ML-DFT-r2SCAN gives Fe4PPd25 in I4/mmm an interband ε2 averaged over 800–2500 nm of 56.0. ML-DFT-r2SCAN gives Cu2Au7Al2 in C2/m an interband ε2 averaged over 800–2500 nm of 48.0.